Zn [Im-3m], dilute Mn solute
functional: ML-r²SCAN
heat of solution from its element: -0.06 eV

SiO2/HfO2 (amorphous, oxide dipole layer with Gd/W = 75/25)
functional: ML-r²SCAN
remark: a learned potential made the glass; this method failed a lab check; the HfO2 is largely crystalline
threshold shift: -0.310 V

NbO(VO4) [Cc, no. 9]
functional: ML-r²SCAN
electronic permittivity: 4.97

In(101)/Sb2O3(100) stack
functional: ML-r2SCAN+rVV10 with HSE06 band edges
electron barrier: 0.96 eV

silicon scandium oxynitride glass (Sc/(Si+Sc) = 0.18, N/(N+O) = 0.17)
functional: ML-r²SCAN
remark: a learned potential made the glass
estimated gap with tail states: 3.50 eV

oxygen in platinum at 650 K
functional: ML-r²SCAN
free energy of segregation to grain boundaries: -0.50 eV

In0.45As0.15Se0.35S0.05 glass
functional: ML-HSE
remark: a learned potential made the glass
estimated gap without tail states: 1.89 eV

La2ScAlO6 [P21/c], interstitial H, in the growth that favours it most
functional: ML-r2SCAN with HSE06 band edges
remark: further charges may be stable
formation energy with Fermi level in mid gap: 1.72 eV

magnesium silicon hafnium calcium oxynitride glass (Si/(Mg+Si+Hf+Ca) = 0.25, Hf/(Mg+Si+Hf+Ca) = 0.08, Ca/(Mg+Si+Hf+Ca) = 0.06, N/(N+O) = 0.16)
functional: ML-r2SCAN with HSE06's shift
remark: a learned potential made the glass; this method failed a lab check
estimated Tauc gap: 4.64 eV

NaB4C2N3 [C2/c, no. 15]
functional: ML-HSE
estimated band gap: 2.80 eV

olivine-type Mg2SiSe4, evaluated at temperature T = 300 K
functional: ML-r²SCAN
isotopically pure lattice thermal conductivity: 2.92 W/(m K)

Zr4TaNb2V30Cr3 [P4/mmm, no. 123]
functional: ML-r²SCAN
estimated band gap: 0.00 eV

LiMg11HgAu5Al6O24 [P2/m, no. 10]
functional: ML-r2SCAN+rVV10
formation energy: -2.59 eV per atom

Li(110)/Ca-terminated CaZrO3(010) stack
functional: ML-r2SCAN+rVV10
remark: this method failed a lab check
work of separation: 0.99 J/m²

Ga0.23Si0.28Te0.03Se0.46 glass
functional: ML-r2SCAN with HSE06's shift
remark: a learned potential made the glass; this method failed a lab check
estimated Tauc gap: 1.65 eV

Ag3ZnSn [P2_1/m, no. 11]
functional: ML-r²SCAN
formation energy: 0.05 eV per atom